Source of all values: a machine-learned model estimating the named method's output, not calculations or measurements. Some random noise has been added.

The surrogate HSE06 prediction for the association energy (neutral defects, energy released on pairing) of Ba on Sn's site next to interstitial Pd in rutile SnO2 (P42/mnm) is 4.9 eV.
For the interfacial segregation energy of the Yb/Si(111) heterointerface hosting one scandium atom in an interstitial position (remark: an idealized interface), surrogate r2SCAN yields -1.9 eV.
If surrogate r2SCAN is used for the Na_i defect where Gd3Si5 (AlB2 type with ordered vacancies) meets Ge(111) (remark: an idealized interface), the resulting segregation energy (dopant energy at the best interface site minus that inside the semiconductor) is -0.5 eV.
Property: binding energy for neutral defects (isolated defects minus complex); system: the Bi-Nb pair (Bi_O–Nbᵢ) in theta-Al₂O₃; surrogate HSE06 value: 4.01 eV.
Here the segregation energy (energy change on moving the dopant from inside the semiconductor to its most stable interface site) for a single gallium atom replacing Ge at the boundary between Ge(110) and a film of GdSi (FeB type) (remark: an idealized interface) is given by surrogate r2SCAN as about -0.5 eV.
With the surrogate HSE06 functional, the E_bind (energy released on pairing) for neutral defects for a vacancy of O next to S on O's site in rhombohedral LaAlO3 (R-3c) works out to about -0.1 eV.
Entry for the vacancy-dopant cluster Al3V in diamond cubic Si with sodium at an interstitial site attached (remark: all defects neutral): surrogate HSE06 interstitial trapping energy = 1.7 eV.
The binding energy of the complex for neutral defects (positive = bound) obtained with surrogate HSE06 for C on O's site next to N on O's site in anatase TiO2 (I41/amd) is about 1.90 eV.
The interface segregation energy for a substitutional germanium atom at the boundary between Si(001) and a film of Hf2Ni (remark: an idealized interface), according to surrogate r2SCAN, is about 0.2 eV.
When O substituting for Ge next to an interstitial vanadium atom in zinc-blende SiGe (an ordered alloy) is treated with surrogate HSE06, the E<sub>bind</sub> for neutral pair from neutral constituents (positive = bound) is about 2.6 eV.
For reference, the surrogate r2SCAN relaxed work of adhesion for an interface holding carbon at a coverage of 1/3 ML between Cu(111) and NiGe(210) (remark: not checked against measurements) is 1.6 J/m2.
Here the relaxed work of adhesion for Ta2O5(100) coated with Ta(110), with a sheet density of 8.7e14 nitrogen atoms per cm² at the boundary (remark: this method failed a lab check: a work of adhesion's change between two substrates) is given by surrogate r2SCAN+rVV10 as 2.0 J/m2.
With the surrogate r2SCAN functional, the segregation energy for the TaB2 (AlB2 type)/Si(111) interface with one scandium atom in an interstitial position (remark: an idealized interface) works out to -2.8 eV.
Surrogate r2SCAN | the Ta(110)/ZrN(001) interface after the addition of 8.6 phosphorus atoms per square nanometre (remark: not checked against measurements) | interfacial work of separation | 1.4 J/m2
Estimated segregation energy for bismuth occupying one Si site at the La3In (relaxed from COD 1538828)/SiGe(110) interface (remark: an idealized interface) (surrogate r2SCAN): about -1.56 eV.
In the case of the (Re_{Ge}–In_{Ge}) defect complex in zinc-blende SiGe (F-43m, an ordered alloy), the E_bind (positive means attraction) for neutral pair from neutral constituents from surrogate HSE06 is 0.62 eV.
In the surrogate r2SCAN description of a single sulfur atom replacing Si where Er meets Si(111) (remark: an idealized interface), the interface segregation energy (referenced to the dopant inside the semiconductor, negative if the best interface site attracts it) is -2.4 eV.
